Q: What does ML-r2SCAN meta-GGA give for In0.55Ga0.26Zn0.11Si0.08Ox glass (remark: a learned potential made the glass)?
A: The static dielectric constant is 13.7.

Q: What does ML-r2SCAN meta-GGA give for In–Ge–Te–Se glass (11 at.% In, 11 at.% Ge, 42 at.% Te and 36 at.% Se) (remark: a learned potential made the glass)?
A: The static dielectric constant is 21.8.

Task: estimate the ML-r2SCAN meta-GGA result for Ga–S glass (39 at.% Ga and 61 at.% S) (remark: a learned potential made the glass).
Answer: static dielectric constant 10.0

Q: What does ML-r2SCAN meta-GGA give for amorphous La51Zr41Ge8 oxide (remark: a learned potential made the glass)?
A: The static dielectric constant is 23.3.

Task: estimate the ML-r2SCAN meta-GGA result for Sr0.5Hf0.4Y0.1Ox glass (remark: a learned potential made the glass).
Answer: static dielectric constant 15.1

Q: What does ML-r2SCAN meta-GGA give for Si-B-Ca-O-N glass (cation ratio Si:B:Ca = 92:5:3, N/(N+O) = 0.2) (remark: a learned potential made the glass)?
A: The static dielectric constant is 4.82.

Task: estimate the ML-r2SCAN meta-GGA result for Y0.59Ge0.21Zr0.2Ox glass (remark: a learned potential made the glass).
Answer: static dielectric constant 17.3

Task: estimate the ML-r2SCAN meta-GGA result for Sr0.36Al0.32Zr0.26Ta0.06Ox glass (remark: a learned potential made the glass).
Answer: static dielectric constant 13.7

Q: What does ML-r2SCAN meta-GGA give for As–Te–Se glass (10 at.% As, 39 at.% Te and 51 at.% Se) (remark: a learned potential made the glass)?
A: The static dielectric constant is 21.2.

Q: What does ML-r2SCAN meta-GGA give for HfZrSiOx glass (Hf:Zr:Si = 65:18:17) (remark: a learned potential made the glass)?
A: The static dielectric constant is 16.6.

Task: estimate the ML-r2SCAN meta-GGA result for Y0.56Te0.44Ox glass (remark: a learned potential made the glass).
Answer: static dielectric constant 17.1

Task: estimate the ML-r2SCAN meta-GGA result for B-Si-O-N glass (cation ratio B:Si = 62:38, N/(N+O) = 0.26) (remark: a learned potential made the glass).
Answer: static dielectric constant 4.15

Task: estimate the ML-r2SCAN meta-GGA result for Si-Zr-Ca-O-N glass (cation ratio Si:Zr:Ca = 72:22:6, N/(N+O) = 0.65) (remark: a learned potential made the glass).
Answer: static dielectric constant 11.5

Task: estimate the ML-r2SCAN meta-GGA result for Hf-La-Si-O-N glass (cation ratio Hf:La:Si = 40:33:27, N/(N+O) = 0.25) (remark: a learned potential made the glass).
Answer: static dielectric constant 18.7

Task: estimate the ML-r2SCAN meta-GGA result for Sn–Ge–Te glass (36 at.% Sn, 38 at.% Ge and 26 at.% Te) (remark: a learned potential made the glass).
Answer: static dielectric constant 34.1

Q: What does ML-r2SCAN meta-GGA give for amorphous Se49Al38Zn13 oxide (remark: a learned potential made the glass)?
A: The static dielectric constant is 7.8.

Q: What does ML-r2SCAN meta-GGA give for Ga–Sb–Se–S glass (40 at.% Ga, 24 at.% Sb, 16 at.% Se and 20 at.% S) (remark: a learned potential made the glass)?
A: The static dielectric constant is 18.7.

Task: estimate the ML-r2SCAN meta-GGA result for Zr0.46Ta0.44Nb0.1Ox glass (remark: a learned potential made the glass).
Answer: static dielectric constant 21.2

Task: estimate the ML-r2SCAN meta-GGA result for amorphous Si79In21 oxide (remark: a learned potential made the glass).
Answer: static dielectric constant 5.53

Task: estimate the ML-r2SCAN meta-GGA result for Si-Mg-Zr-P-O-N glass (cation ratio Si:Mg:Zr:P = 72:13:11:4, N/(N+O) = 0.19) (remark: a learned potential made the glass).
Answer: static dielectric constant 6.79

Q: What does ML-r2SCAN meta-GGA give for Ge0.36Ti0.35Nb0.29Ox glass (remark: a learned potential made the glass)?
A: The static dielectric constant is 15.0.

Q: What does ML-r2SCAN meta-GGA give for Al0.51Si0.32Hf0.09Sr0.08Ox glass (remark: a learned potential made the glass)?
A: The static dielectric constant is 7.8.

Q: What does ML-r2SCAN meta-GGA give for Ca0.58Si0.42Ox glass (remark: a learned potential made the glass)?
A: The static dielectric constant is 9.7.

Q: What does ML-r2SCAN meta-GGA give for Si–N–O–H glass (54 at.% Si, 8 at.% N, 6 at.% O and 32 at.% H, 2.040 g/cm3) (remark: a learned potential made the glass)?
A: The static dielectric constant is 9.4.